# Predictions of a model fitted to DFT for known or invented materials (not calculations)

When K2Pt (110) grown on BaSe (100) is calculated with ML-r2SCAN+rVV10 (remark: this method failed a lab check), the work of separation is 0.47 J/m².
When P63/mmc Cd(0001) on R-3c Al2O3(0001), fit 3 is calculated with ML-r2SCAN+rVV10 (remark: this method failed a lab check), the work of separation is 0.87 J/m².
We ran ML-r2SCAN+rVV10 on Dy (10-10) grown on cubic HfO2 (110) (remark: this method failed a lab check) and found that its work of separation is 2.20 J/m².
When ZrB2 (11-20) grown on Ca3Zr2O7 (001) [I4/mmm] is calculated with ML-r2SCAN+rVV10 (remark: this method failed a lab check), the work of separation is 1.98 J/m².
We ran ML-r2SCAN+rVV10 on Ge (100) grown on WSe2 (0001), fit 2 (remark: this method failed a lab check) and found that its work of separation is 0.39 J/m².
When P6422 TaSi2(10-10) on P-3m1 SrMg2Bi2(0001) is calculated with ML-r2SCAN+rVV10 (remark: this method failed a lab check), the work of separation is 1.69 J/m².
When Cu3Sn (100) grown on SrTiO3 (100), fit 2 is calculated with ML-r2SCAN+rVV10 (remark: this method failed a lab check), the work of separation is 0.88 J/m².
We ran ML-r2SCAN+rVV10 on YZn (100) grown on NbSi2 (10-10) (remark: this method failed a lab check) and found that its work of separation is 3.47 J/m².
When TiAlN2 (001) [rock salt (100)] grown on AlGa3N4 (010) [wurtzite (11-20)] is calculated with ML-r2SCAN+rVV10 (remark: this method failed a lab check), the work of separation is 3.01 J/m².
We ran ML-r2SCAN+rVV10 on Cu (100) grown on InF3 (01-12), fit 2 (remark: this method failed a lab check) and found that its work of separation is 0.84 J/m².
When ErMg (110) grown on cubic BN (110) is calculated with ML-r2SCAN+rVV10 (remark: this method failed a lab check), the work of separation is 1.98 J/m².
When Fm-3m Rh(100) on P-3m1 Pr2O3(0001) is calculated with ML-r2SCAN+rVV10 (remark: this method failed a lab check), the work of separation is 1.61 J/m².